# ML estimates for real and hypothetical materials (not simulated directly)

When the interface between ScIn3 and InP(001) is calculated with ML-DFT-r2SCAN, the interfacial energy per unit area (γ_int) is 0.21 J/m².